Estimates for ideal, clean interfaces

[surrogate r2SCAN+rVV10] LiGaO2(010) (β-NaFeO2 type) covered by TiN(001) (remark: this method failed a lab check: a work of adhesion's change between two substrates): interfacial cleavage energy = 1.32 J/m^2